The numbers that follow are not calculations or measurements: all are machine-learned estimates of what the specified method would give. Some random noise has been added.

The value we adopt for the ML-estimated HSE06 defect-defect binding energy of the La-on-Zn substitution and the vanadium-on-Zn substitution in adjacent positions in the ZnTe lattice (remark: all defects neutral) is 0.7 eV.
If you need the interface segregation energy (referenced to the dopant inside the semiconductor, negative if the best interface site attracts it) for Zn on a host lattice site sitting between the ZrRu film and the Ge(111) surface (remark: an idealized interface), ML-estimated r2SCAN gives -0.8 eV.
The ML-estimated HSE06 result for the binding energy (separated minus paired, all defects neutral) of zinc-blende ZnTe with Mg on the Zn sublattice sitting right next to Br substituting for Te is 0.3 eV.
Property: total complex binding energy (summed formation energies of the neutral constituents minus that of the neutral cluster); system: the vacancy-dopant cluster Mg3CV in Ge; ML-estimated HSE06 value: 2.4 eV.
The ML-estimated HSE06 binding energy (drop in energy from two distant neutral defects to one neutral pair) for cubic BN with an interstitial S atom sitting right next to a single W atom replacing B is 2.6 eV.
Using ML-estimated r2SCAN, we find that the segregation energy (energy change on moving the dopant from inside the semiconductor to its most stable interface site) for a substitutional B atom at the interface of Si(111) with an overlayer of ReSi (remark: an idealized interface) is about 0.0 eV.
In this work, the complex binding energy (sum of the two neutral formation energies minus that of the neutral pair) for the first-neighbour pair formed by an extra Ta atom between lattice sites and substitutional Ca on the Ti site in SrTiO3 (I4/mcm) at the ML-estimated HSE06 level is 4.2 eV.
System: an extra Mn atom between lattice sites at an interface site in the amorphous Si0.7Ge0.3O2/Si(001) stack (remark: an idealized interface; a learned potential made the glass); functional: ML-estimated r2SCAN; segregation energy: about 0.0 eV.
The ML-estimated r2SCAN value of the relaxed adhesion energy (work per area to split the interface, minimized over which surface keeps the impurity) for a film of Nb(110) on TiAl-ended Ti3AlN(111) (antiperovskite structure) with O at 6.9 atoms per nm² at the interface (remark: not checked against measurements) is 2.8 J/m2.
